ML estimates for real and hypothetical materials (not first-principles results):

Compound	Symmetry	Theory	Remark	Estimated minimum direct band gap with spin-orbit coupling [eV]
K₃Np₂PuTe₆	C2/m	ML-hybrid DFT (HSE06)	-	1.44
Rb₃YTa₂S₈	P3̄m1	ML-DFT (r2SCAN)	-	2.74
KCs₂YCl₆	P2₁/c	ML-hybrid DFT (HSE06)	-	6.69
In2WO6	C2	ML-GW (G0W0@r2SCAN)	-	4.12
CsGeSbO3	P21/m	ML-r2SCAN+rVV10	-	2.56
Rb₂HfI₆	Fm3̄m	ML-hybrid DFT (HSE06)	-	2.73
BiMgInBr6	P-31c	ML-hybrid DFT (HSE06)	-	2.03
PbCd5O4(BO3)2	Pnma	ML-DFT (r2SCAN)	-	1.01
Ba2HgO3	R-3m	ML-DFT (r2SCAN)	-	2.77
CeTi₂O₆	C2/c	ML-DFT (r2SCAN)	-	1.76
Cs₃Rb₃Nb₂Po₂S₆	Fm3̄m	ML-hybrid DFT (HSE06)	-	2.35
Cs₁₂Pt₂AuI₃O₃	R3m	ML-hybrid DFT (HSE06)	-	1.80
BaSrCa6Te8	P-1	ML-r2SCAN+rVV10	-	2.04
Al₂SeS₄	P4/nnc	ML-hybrid DFT (HSE06)	-	3.12
LuNbO₄	I4₁/a	ML-hybrid DFT (HSE06)	-	5.46
La3BiO6	R-3	ML-GW (G0W0@r2SCAN)	-	4.17
ThO(SeO4)	C2/c	ML-hybrid DFT (HSE06)	-	5.13
Ca₂OTe	Cmcm	ML-r2SCAN+rVV10	-	2.15
Ba₂Cu₂USe₅	C2/m	ML-r2SCAN+rVV10	-	0.45
CuSi₂N₃	Cmc2₁	ML-r2SCAN+rVV10	-	2.30
AlGa₄Cu₂Si₃Se₇	P6₃/m	ML-GW (G0W0@HSE06)	-	1.31
Cd₄TeO₃	Pmm2	ML-hybrid DFT (HSE06)	-	0.31
Fr₂TiH₆	P4̄n2	ML-r2SCAN+rVV10	-	3.02
Ca₂LaTaO₆	R3	ML-GW (G0W0@r2SCAN)	-	6.49
BaCaZnSn	F4̄3m	ML-DFT (r2SCAN)	-	0.31
Rb₃Fr₂Br₅	C2/m	ML-r2SCAN+rVV10	-	4.37
Ba₃O₂(O₂)	I4mm	ML-hybrid DFT (HSE06)	-	3.49
C₇H₁₄Ba₃O₃SeMo₂	P1̄	ML-r2SCAN+rVV10	-	2.42
Ba₄NiRe₂O₁₂	R3m	ML-DFT (r2SCAN)	-	2.11
Dy₂TeO₆	P4₂/mnm	ML-DFT (r2SCAN)	4f levels left out	3.57
Sn₂I₃Cl	P6₃mc	ML-r2SCAN+rVV10	-	1.94
RbTeWAuS₃	Amm2	ML-r2SCAN+rVV10	-	1.37